{"formula": "amorphous SiO2/HfO2 with an oxide layer of 75% Na and 25% Mo", "xc": "ML-r2SCAN", "remark": "a learned potential made the glass; this method failed a lab check; the HfO2 is largely crystalline", "threshold shift [V]": -1.397}